These calculated values have been blurred a little, so none is exact

Calculations on a complex of magnesium on the silicon site and substitutional titanium on the silicon sublattice in 4H-SiC with approximate HSE06 yield a location of ε(-1/-2) above the valence band edge of 0.96 eV.
With approximate HSE06, we obtain for a H interstitial beside Ta replacing a Hf atom in monoclinic HfO2 a 0/-1 level relative to the VBM of 4.18 eV.